Values estimated by a neural network for possibly hypothetical materials (not first-principles results).

ML-r2SCAN meta-GGA run on Nb5Rh6Cu (Immm) finished: elastic modulus = 213 GPa
ML-r²SCAN+rVV10 with HSE06 band edges run on CuInGeSe4 (I-4), Sb_Ge center, growth conditions giving the lowest defect formation energy (remark: further charges may be stable) finished: defect formation energy ΔHD,q (q = -1, EF = EV) = 2.13 eV
ML-r²SCAN+rVV10 shifted to the HSE06 gap run on Tl3MgBr5 (I4/mcm) finished: index of refraction at 589 nm for light polarized perpendicular to the c-axis = 2.18
ML-r²SCAN+U shifted to the HSE06 gap run on CuAuCrO5 (P-1) finished: estimated energy difference ΔE (absorption onset minus band gap) = 0.128 eV